Rough figures, taken from calculations and perturbed at random.

With approximate DFT (r2SCAN), the partitioning energy (bulk In<sub>0.5</sub>Al<sub>0.5</sub>As minus bulk In<sub>0.5</sub>Ga<sub>0.5</sub>As) for B substituting for Al, Ga or In at the In<sub>0.5</sub>Al<sub>0.5</sub>As/In<sub>0.5</sub>Ga<sub>0.5</sub>As(001) interface (1.44×10¹⁴ per cm²) is 0.03 eV.
The table lists the approximate DFT (r2SCAN) partitioning energy (bulk Ge minus bulk Si) for Se in place of Ge or Si at the interface of Ge on Si(111) (1.95×10¹⁴ per cm²) as 0.12 eV.
Approximate hybrid DFT (HSE06) puts the partitioning energy (bulk In<sub>0.25</sub>Ga<sub>0.75</sub>As minus bulk GaAs) for Ge in place of Ga or In at the interface of In0.25Ga0.75As on GaAs(001) (1.56×10¹⁴ per cm²) at about 0.00 eV.
System: Se in place of Ge or Si at the interface of Si0.75Ge0.25 on Si(001) (1.69×10¹⁴ per cm²) (remark: the alloy is an ordered stand-in); functional: approximate hybrid DFT (HSE06); E(impurity in Si<sub>0.75</sub>Ge<sub>0.25</sub>) − E(impurity in Si): about -0.1 eV.
Turning to substitutional Sn on Ge or Si sites at the Si/Si<sub>0.75</sub>Ge<sub>0.25</sub>(001) heterointerface (1.66×10¹⁴ per cm²) (remark: the alloy is an ordered stand-in), the approximate hybrid DFT (HSE06) partitioning energy (bulk Si minus bulk Si<sub>0.75</sub>Ge<sub>0.25</sub>) amounts to about 0.0 eV.
The approximate DFT (r2SCAN) partitioning energy (bulk In<sub>0.5</sub>Al<sub>0.5</sub>As minus bulk InP) for Ga in place of Al or In at the interface of In0.5Al0.5As on InP(001) (1.43×10¹⁴ per cm²) is about -0.02 eV.
Using approximate DFT (r2SCAN), we find that the partitioning energy (bulk In<sub>0.5</sub>Al<sub>0.5</sub>As minus bulk InP) for S in place of As or P at the interface of In0.5Al0.5As on InP(001) (1.43×10¹⁴ per cm²) is 0.10 eV.
For C in place of Ge or Si at the interface of Ge on Si(001) (1.69×10¹⁴ per cm²), the approximate DFT (r2SCAN) partitioning energy (bulk Ge minus bulk Si) is 0.4 eV.
